Estimated by a model fitted to DFT

| Compound | Space group | Case | Method | Remark | Result |
|---|---|---|---|---|---|
| wurtzite ZnO | - | Ge_Zn-Ni_i pair | ML-predicted HSE06 | - | defect-pair binding energy for Ge_Zn(0) + Ni_i(0) → Ge_Zn–Ni_i(0) 0.38 eV |
| zinc-blende ZnS | - | S at a Zn site next to a Li_i interstitial | ML-HSE06 | shallow levels aren't counted | ε(+2/+1) − E_V 0.1 eV |
| cubic GaAs | - | gallium replacing an arsenic atom beside a carbon atom occupying an arsenic site | ML-HSE06 | - | charge-conserving binding energy for C_As(-1) + Ga_As(-1) → C_As–Ga_As(-2) -0.11 eV |
| CdTe | - | interstitially diffusing B, q = 0, zinc-blende | ML-HSE06 | - | migration energy 0.87 eV |
| zinc-blende AlAs | - | K_Al-Sr_Al complex | estimated HSE06 | - | energy gain upon K_Al(0) + Sr_Al(-1) → K_Al–Sr_Al(-1) 0.47 eV |
| rutile SnO2 | P42/mnm | nearest-neighbour pair of the Be-on-Sn substitution and a vacancy left by a missing Sn atom | ML-predicted HSE06 | shallow levels aren't counted | transition level above valence band (+1/0) 0.55 eV |
| baddeleyite (zirconium(IV) oxide) | - | Ge dopant on a Zr site paired with the vanadium interstitial | surrogate hybrid DFT (HSE06) | shallow levels aren't counted | (+3/+2) level relative to the valence band maximum 2.39 eV |
| beta-Si3N4 | P63/m | substitutional I on the N site immediately neighbouring Zr at a site normally held by Si | ML-estimated HSE06 | - | binding energy (positive if they attract) (I_N(+2) + Zr_Si(0) → I_N–Zr_Si(+2)) 0.59 eV |
| α-quartz SiO2 | - | Nb on Si's site next to Re on Si's site | estimated HSE06 | - | fixed-charge binding energy (q = +1) 0.76 eV |
| cubic InP | F-43m | nearest-neighbour pair of one S atom in place of a host P atom and one Zr atom in place of a host In atom | ML-HSE06 | shallow levels aren't counted | +2/0 thermodynamic level (from VBM) 1.28 eV |
| diamond | - | interstitial Cl beside Sn at a C site | ML-HSE06 | - | energy gain upon Sn_C(0) + Cl_i(-1) → Sn_C–Cl_i(-1) 0.91 eV |
| α-Al2O3 | - | Li(Al) diffusing via V(Al) in charge state -5 | estimated r2SCAN | - | migration barrier 2.12 eV |
| 4H-SiC | P63mc | O at an interstitial site and an extra Ni atom between lattice sites on neighbouring sites | surrogate HSE06 | shallow levels aren't counted | ε(+2/+1) referenced to the valence band edge 0.12 eV |
| h-BN | P63/mmc | Mg_B-Y_B complex | ML-predicted HSE06 | - | fixed-charge binding energy (q = +1) 1.84 eV |
| monoclinic HfO2 | P21/c | Lu on Hf's site next to a vacancy of Hf | ML-HSE06 | - | binding energy in the neutral charge state 0.87 eV |
| Cu2O | Pn-3m | Si migration by the interstitial mechanism, cuprite, charge 0 | surrogate r2SCAN | - | migration barrier 0.61 eV |